Surrogate-model predictions for real and hypothetical materials

Within ML-r2SCAN, NaFeSi (sodium iron silicide) (space group P2₁/m, no. 11) is found to have a largest site-resolved magnetic moment of 2.57 μ_B.
Within ML-r2SCAN, BaCo₂P₂Ir (space group P1, no. 1) is found to have a bulk resistivity times mean free path along the axis where the product is largest of 59 ×10⁻¹⁶ Ω m².
TlPbCuAs2S5 (space group R3m) was studied in ML-r²SCAN+rVV10, where its magnetic moment per atom equals 0.000 Bohr magnetons per atom.
Ni3InTe2 (space group I4/mmm) was studied in ML-r2SCAN, where its interband part of Im ε(ω) at a photon energy of 1.5 eV equals 19.8.
Within ML-r2SCAN, the (10-1) surface of GeTiO4 (space group P2/c) is found to have an occupied surface-state level above the bulk VBM of 0.235 eV.
Within ML-r²SCAN+U shifted to the HSE06 gap, RbSrVCl6 (space group P312) is found to have a long-wavelength Δn of 0.0137.
Within ML-r²SCAN+rVV10, TlNbS₂ (thallium niobium sulfide) (space group P6̄m2, no. 187) is found to have an interband part of Im ε(ω) at a photon energy of 3 eV of 11.1.
SrCoWO₆ (strontium cobalt tungsten oxide) (space group C2, no. 5) was studied in ML-r²SCAN+U shifted to the HSE06 gap, where its Abbe number equals 11.2.
Within ML-r²SCAN + spin-orbit coupling, GaPbKCl₆ (gallium lead potassium chloride) (space group P312, no. 149) is found to have a spin splitting of the valence band of 10.12 meV.
Within ML-r2SCAN, MnCr₃VS₈ (manganese chromium vanadium sulfide) (space group R3m, no. 160) is found to have an energetic preference for ferromagnetism over the lowest-lying alternative ordering of 7 meV per magnetic atom.
Y2IrO5 (space group C2/m) was studied in ML-r²SCAN+rVV10, where its mean atomic volume equals 12.9 Å³ per atom.
Within ML-r2SCAN, Ca₄Ir₇Ti₆ intermetallic (space group Im3̄m, no. 229) is found to have an energy of the lowest plasmon mode of 12.3 eV.